Estimated by a model fitted to DFT

formula & space group & system & method & remark & result \\
\hline
monoclinic HfO2 & - & extra Li atom between lattice sites in the first coordination shell of the W-on-Hf substitution & surrogate HSE06 & shallow levels aren't counted & transition level above valence band (+1/0) 4.51 eV \\
3C-SiC & - & complex of the Pd-on-Si substitution and Au on the C sublattice at nearest-neighbour separation & surrogate HSE06 & shallow levels aren't counted & -1/-2 charge-state transition energy above the VBM 1.96 eV \\
Al2O3 & R-3c & Bi migration by the interstitial mechanism, corundum, charge +5 & estimated r2SCAN & - & energy barrier for diffusion (excluding formation) 4.71 eV \\
diamond cubic Si & Fd-3m & Cu_i interstitial next to interstitial oxygen & ML-HSE06 & shallow levels aren't counted & +1/0 level relative to the VBM 1.07 eV \\
β-Ga2O3 & - & Fe on Ga's site next to interstitial Co & ML-predicted HSE06 & shallow levels aren't counted & +2/+1 thermodynamic level (from VBM) 2.46 eV \\
wurtzite AlN & - & one As atom in place of a host N atom next to the Ba-on-Al substitution & ML-estimated HSE06 & - & binding energy (positive if they attract) (As_N(0) + Ba_Al(0) → As_N–Ba_Al(0)) 0.9 eV \\
wurtzite ZnO & - & Li on Zn's site next to P on Zn's site & ML-estimated HSE06 & - & pair binding energy (Li_Zn(-1) + P_Zn(+1) → Li_Zn–P_Zn(0)) 0.74 eV \\
rock-salt MgO & - & Re_Mg-Sn_Mg pair & ML-HSE06 & - & binding energy (positive if they attract) (Re_Mg(0) + Sn_Mg(0) → Re_Mg–Sn_Mg(0)) 0.68 eV \\
α-quartz SiO2 & - & Li_Si substitutional defect with Al on the Si sublattice as its nearest neighbour & ML-HSE06 & shallow levels aren't counted & transition level above valence band (0/-1) 2.34 eV \\
crystalline InGaZnO4, with Ga and Zn ordered in rows & - & P at a site normally held by O adjacent to one F atom in an interstitial position & estimated HSE06 & - & binding energy (positive if they attract) (between neutral defects) 2.37 eV \\
Cu2O & Pn-3m & nearest-neighbour pair of one H atom in an interstitial position and one Na atom in place of a host Cu atom & estimated HSE06 & shallow levels aren't counted & 0/-1 level, VBM-referenced 1.5 eV \\
monoclinic ZrO2 & - & tantalum replacing a zirconium atom beside indium at a zirconium site & ML-estimated HSE06 & - & charge-neutral pair binding energy 4.26 eV \\